Rough figures, taken from calculations and perturbed at random

TiO2 [I41/amd], Sc migration by the vacancy mechanism, anatase, on Ti's site, paired with a vacancy of Ti, charge -5 by approximate hybrid DFT (HSE06) (remark: The guest and the vacancy have formal charges of one sign, so they may repel, and be kept together only by the definition) => migration barrier (within the (1 0 -1) plane) 2 eV
rhombohedral LaAlO3, Ti diffusing interstitially, +4 charge state by approximate DFT (r2SCAN) (remark: In r2SCAN a form with the displaced host atom further from the guest, or the host further rearranged, lies up to 0.3 eV below the lowest compact form) => migration barrier (in all three dimensions) 2.47 eV
rhombohedral YOF, diffusion of the Zr_Y-V_Y complex, -2 charge state by approximate hybrid DFT (HSE06) (remark: In r2SCAN the search met a form with two or more host atoms on other elements' sites, 3.0 eV under the path's top) => migration barrier (within the (0 0 1) plane) 3.21 eV
β-Ga2O3, diffusion of the Zr_Ga-V_Ga complex, -2 charge state by approximate DFT (r2SCAN) (remark: r2SCAN's barrier changed by -0.36 eV from the smaller supercell to the larger, so it may not be converged in the cell's size) => migration barrier (along [0 1 0]) 1.34 eV
GeO2 [P42/mnm], Mo migration by the interstitial mechanism, rutile, charge +5, unpaired electrons: 1 by approximate DFT (r2SCAN) (remark: r2SCAN's barrier changed by +0.49 eV from the smaller supercell to the larger, so it may not be converged in the cell's size) => migration barrier (along [0 1 0]) 2.21 eV
wurtzite AlN, diffusion of the Ga_Al-V_Al complex, -3 charge state by approximate DFT (r2SCAN) => migration barrier (within the (0 0 1) plane) 2.71 eV
zinc blende BAs, K diffusing interstitially, +1 charge state by approximate DFT (r2SCAN) => migration barrier (in all three dimensions) 1.78 eV
bixbyite In2O3, As diffusing interstitially, +3 charge state by approximate DFT (r2SCAN) => migration barrier (in all three dimensions) 1.42 eV